## Ni14 Sb1 Sn1 (Pmc21, orthorhombic)
ML-DFT (r2SCAN) results
interband contribution to ε2 at 1 eV: 47.0

## Au24 Ca4 Ti1 Y7 (Cm, monoclinic)
ML-DFT (r2SCAN) results
interband contribution to ε2 at 1 eV: 36.5

## SrNiGe (I4/mmm)
ML-DFT (r2SCAN) results
interband contribution to ε2 at 1 eV: 20.6

## Ag1 Cu21 O8 Pd7 Pt6 (R3m, rhombohedral)
ML-DFT (r2SCAN) results
interband contribution to ε2 at 1 eV: 27.5

## Al1 Ni9 Y2 (Cmmm, orthorhombic)
ML-DFT (r2SCAN) results
interband contribution to ε2 at 1 eV: 47.1

## Al15 Au2 Pd4 Zr3 (Pm, monoclinic)
ML-DFT (r2SCAN) results
interband contribution to ε2 at 1 eV: 30.0

## YPt2B2C (I4/mmm)
ML-DFT (r2SCAN) results
interband contribution to ε2 at 1 eV: 11.3

## Al4 Ca1 Ga2 Pd1 (P4/mmm, tetragonal)
ML-DFT (r2SCAN) results
interband contribution to ε2 at 1 eV: 25.6

## Y15Al12Zn10In8 (C2/m)
ML-DFT (r2SCAN) results
interband contribution to ε2 at 1 eV: 36.4

## Cu6 Mo1 Zn1 (P4/mmm, tetragonal)
ML-DFT (r2SCAN) results
interband contribution to ε2 at 1 eV: 48.1

## Hf4 Re1 Zn3 (Pmmm, orthorhombic)
ML-DFT (r2SCAN) results
interband contribution to ε2 at 1 eV: 21.4

## Ag3 As1 Sn6 (Pmc21, orthorhombic)
ML-DFT (r2SCAN) results
interband contribution to ε2 at 1 eV: 58

## Ba4 Ga2 Mg5 Ni1 Pd2 (Cmmm, orthorhombic)
ML-DFT (r2SCAN) results
interband contribution to ε2 at 1 eV: 28.6

## VPd4Al (P4/mmm)
ML-DFT (r2SCAN) results
interband contribution to ε2 at 1 eV: 42.4

## Y3NiRu2C3 (Pca21)
ML-DFT (r2SCAN) results
interband contribution to ε2 at 1 eV: 25.6

## Hf2 Pd9 Rh1 (P4/mmm, tetragonal)
ML-DFT (r2SCAN) results
interband contribution to ε2 at 1 eV: 33.1

## Co2Cu3Pd8 (Cmmm)
ML-DFT (r2SCAN) results
interband contribution to ε2 at 1 eV: 49.4

## Co8 Hf3 Zn1 (R3m, rhombohedral)
ML-DFT (r2SCAN) results
interband contribution to ε2 at 1 eV: 47.8

## ThMo2Ge2 (Pnna)
ML-DFT (r2SCAN) results
interband contribution to ε2 at 1 eV: 29.6

## Au4 Ca2 Cu1 Ge3 (P-4m2, tetragonal)
ML-DFT (r2SCAN) results
interband contribution to ε2 at 1 eV: 23.3

## Au3 Mg7 Mn1 Rh4 Zr3 (P-62m, hexagonal)
ML-DFT (r2SCAN) results
interband contribution to ε2 at 1 eV: 43.4

## Bi5 Ni35 S4 Sb6 (I4/mmm, tetragonal)
ML-DFT (r2SCAN) results
interband contribution to ε2 at 1 eV: 42.4

## Au1 Ga1 O1 Sc4 (Cmcm, orthorhombic)
ML-DFT (r2SCAN) results
interband contribution to ε2 at 1 eV: 33.8

## Sr2Pd2Pt (R3m)
ML-DFT (r2SCAN) results
interband contribution to ε2 at 1 eV: 25.4